Task: estimate the ML-r²SCAN result for monoclinic Ba6Ge9Pt3RhN3O24 (100) (#14) (from the bulk band edges).
Answer: ionization potential 4.32 eV

Q: What does ML-HSE give for monoclinic ZnRuF7 (100) (#12) (from the bulk band edges)?
A: The ionization potential is 10.67 eV.

Task: estimate the ML-r²SCAN+rVV10 result for trigonal mercuric sulfide (20-21) (#154) (from the bulk band edges).
Answer: ionization potential 6.15 eV

Task: estimate the ML-r²SCAN result for orthorhombic CaMnSiS4 (100) (#40) (from the bulk band edges).
Answer: ionization potential 5.71 eV